Predictions of a model fitted to DFT for possibly hypothetical materials (not first-principles results):

| Compound | Space group | System | Method | Remark | Result |
|---|---|---|---|---|---|
| As2 O8 Ra1 Si1 | R-3 | - | ML-r2SCAN+U shifted to the HSE06 gap | - | real part of the refractive index at 589 nm with the electric field perpendicular to c 1.76 |
| Mn6Fe3Bi3BO23 | Pbcm | at 300 K | ML-r2SCAN+U | - | four-phonon scattering as a percentage of all scattering of heat-carrying phonons 7.3 |
| amorphous Si87Ca13 oxynitride with 67% N | - | - | ML-r2SCAN with HSE06's shift | a learned potential made the glass; this method failed a lab check | index of refraction at 633 nm 1.877 |
| amorphous Cu76B11Ta13 | - | - | ML-r²SCAN | a learned potential made the glass | average coordination number 12.0 |